Surrogate-model predictions

Task: estimate the ML-estimated r2SCAN+rVV10 result for GaP (100) deposited on MgAs4 (100).
Answer: ideal work of separation (W_sep) 1.16 J m-2

Task: estimate the ML-estimated r2SCAN+rVV10 result for tetragonal MoO2 (100) deposited on Na2PtO2 (011) (remark: this method failed a lab check: work of separation).
Answer: ideal work of separation (W_sep) 0.99 J m-2

Q: What does ML-estimated r2SCAN+rVV10 give for Pt (100) deposited on SnTe (100) (remark: this method failed a lab check: work of separation)?
A: The ideal work of separation (W_sep) is 2.59 J m-2.

Q: What does ML-estimated r2SCAN+rVV10 give for InTe (110) deposited on Sc4C3 (110) (remark: this method failed a lab check: work of separation)?
A: The ideal work of separation (W_sep) is 2.19 J m-2.